Estimates for ideal, clean interfaces

With ML-r²SCAN+rVV10, we obtain for P-6m2 NbN(10-11) on P4/mmm Ba2Nb5O9(001) an interface separation energy of 2.3 J/m².

Calculations on dinickel silicide (001) (Pnma)/lanthanum nitride (100) (Fm-3m) with ML-r²SCAN+rVV10 (remark: this method failed a lab check: work of separation) yield an interface separation energy of 2.7 J/m².

With ML-r²SCAN+rVV10, we obtain for RbSmO<sub>2</sub>(10-14) (R-3m)/titanium dioxide (101) (I4<sub>1</sub>/amd) an interface separation energy of 1.1 J/m².

Calculations on P4/mmm CuAu(001) on Im-3m Cr(110) with ML-r²SCAN+rVV10 yield an interface separation energy of 3.8 J/m².